# A fitted model's guesses for materials that may not exist (not simulated directly)

Ga5Fe3O12 (Ia-3d, cubic) by ML-r2SCAN meta-GGA → shear modulus 80 GPa
(10-10) Ni15CrSi24 surface (P3m1, trigonal) by ML-r2SCAN meta-GGA → surface energy 1.57 J/m²
Tl(0001) contact to single-layer ZrNCl by ML-r2SCAN+rVV10 with HSE06 band edges (remark: this method failed a lab check) → electron barrier 0.10 eV
Hf2Cu contact on AlGaSb2(110) by ML-r2SCAN meta-GGA → interface energy 0.32 J/m²